Machine-learning estimates, not calculations

compound, theory, remark, result
P-3m1 Ge2Sb2Te5(0001) covered by Pm-3m SmRh(111), estimated r2SCAN+rVV10, this method failed a lab check: work of separation, separation work 2.11 J/m^2
R-3 ZnPtF6(01-12) covered by C2/c Ta2O5(100), estimated r2SCAN+rVV10, -, separation work 0.82 J/m^2
Amm2 SrNb6O16(010) covered by I4/mmm Tb2O2Te(102), estimated r2SCAN+rVV10, -, separation work 1.9 J/m^2
film of CuZn(110) on NiGe(210), estimated r2SCAN+rVV10, "this method has passed no lab check, and failed one on pairs that react", ideal work of separation (W_sep) 2.4 J/m^2
film of Pt(001) on Mo-terminated Mo3Si(110), estimated r2SCAN+rVV10, "this method has passed no lab check, and failed one on pairs that react", ideal work of separation (W_sep) 5.58 J/m^2
Cmcm NiB(010) on P63/mmc Pr(0001), estimated r2SCAN+rVV10, -, separation work 2.84 J/m^2
Pm-3m ThRh3(110) on Pnma GeS(001), estimated r2SCAN+rVV10, this method failed a lab check: work of separation, separation work 2.81 J/m^2
Im-3m Na(111) covered by P4/mmm TiAl(001), estimated r2SCAN+rVV10, -, separation work 1.1 J/m^2
Cmcm BaPd(010) on P6/mmm CoSn(0001), estimated r2SCAN+rVV10, -, separation work 1.67 J/m^2
film of TiN(001) on Sr-terminated SrSnO3(010), estimated r2SCAN+rVV10, this method failed a lab check: a work of adhesion's change between two substrates, ideal work of separation (W_sep) 1.17 J/m^2
I4/mmm WSi2(110) on R-3m Sb(0001), estimated r2SCAN+rVV10, -, separation work 1.85 J/m^2
R-3m GeSb2Te4(0001) covered by P21/c Co2Al9(101), estimated r2SCAN+rVV10, this method failed a lab check: work of separation, separation work 1.13 J/m^2
R-3m RbDyO2(10-14) covered by P63/mmc Ti(10-11), estimated r2SCAN+rVV10, this method failed a lab check: work of separation, separation work 1.9 J/m^2
Pm-3m SrMg(100) on R-3m RbSmS2(0001), estimated r2SCAN+rVV10, this method failed a lab check: work of separation, separation work 0.21 J/m^2
Fm-3m SnTe(100) covered by P63/mmc AuSn(10-10), estimated r2SCAN+rVV10, this method failed a lab check: work of separation, separation work 0.76 J/m^2
film of Be(0001) on B2O3(01−11), estimated r2SCAN+rVV10, this method failed a lab check: a work of adhesion's change between two substrates, ideal work of separation (W_sep) 0.19 J/m^2
Pnma NiGe(101) on P63/mmc Ti3SiC2(0001), estimated r2SCAN+rVV10, -, separation work 4.42 J/m^2
Fd-3m Ge(110) covered by Fm-3m Li2O(111), estimated r2SCAN+rVV10, -, separation work 0.35 J/m^2
P63mc BeO(10-10) covered by Pnma NiGe(011), estimated r2SCAN+rVV10, this method failed a lab check: work of separation, separation work 0.56 J/m^2
P6/mmm TaB2(10-11) on F-43m BN(110), estimated r2SCAN+rVV10, this method failed a lab check: work of separation, separation work 1.16 J/m^2
P42/mnm MgSb2O6(101) on R-3c GaF3(10-14), estimated r2SCAN+rVV10, -, separation work 1.08 J/m^2
P-3m1 Tm2O2S(0001) covered by P63/mmc Mg(10-11), estimated r2SCAN+rVV10, this method failed a lab check: work of separation, separation work 1.44 J/m^2
Cmcm YSi(001) on P-4m2 InGaP2(100) [zincblende (110)], estimated r2SCAN+rVV10, this method failed a lab check: work of separation, separation work 1.32 J/m^2
Pnma SrCO3(101) on Fm-3m KBr(100), estimated r2SCAN+rVV10, -, separation work 0.28 J/m^2